According to ML-r²SCAN+rVV10, Ca2BiO2(AsO4) (Cmc21) has an incompressibility of 75 GPa.
According to ML-r²SCAN on a learned potential's paths, oxygen vacancy diffusion in zinc metasilicate (Cm) (ion charge: -2, path: the easiest) has a migration barrier of 1.0 eV.
At the ML-DFT (r2SCAN) level, Cs2 H4 Pd1 (I4/mmm) (temperature: 300 K) shows a lattice thermal conductivity κ<sub>l</sub> in the absence of isotopic disorder of 1.7 W/(m K).
At the ML-DFT (r2SCAN) level, the (10-14) surface of Mg6Zn8Ti9O32 (R-3m) (from the bulk band edges) shows an ionization energy of 6.5 eV.
According to ML-DFT (r2SCAN), the (0001) facet of Bi2 N3 Sc4 (P-3m1) has an E<sub>vac</sub> − E<sub>F</sub> of 4.5 eV.
At the ML-r²SCAN+rVV10 with HSE06 band edges level, the rhombohedral NaHF<sub>2</sub>(11-20)/cubic CdTe(110) heterointerface shows a VBM of NaHF<sub>2</sub> relative to CdTe of -5.1 eV.
According to ML-r²SCAN+rVV10 with HSE06 band edges, Pt(111) on PbO(001) (litharge structure) has an electron Schottky barrier of 0.9 eV.
According to ML-r²SCAN+rVV10 with HSE06 band edges, the Sb(0001)/Ca-terminated CaSnO<sub>3</sub>(010) (orthorhombic perovskite structure) interface has an electron Schottky barrier of 1.6 eV.